Formula; Symmetry; Method; Result
Al2Au10Sr; Fmmm, #69; ML-r2SCAN meta-GGA; plasmonic figure of merit −ε′/ε″ at 633 nm 1.00
PdNi3S5; Pmn21, #31; ML-r²SCAN+rVV10; cohesive energy 4.26 eV per atom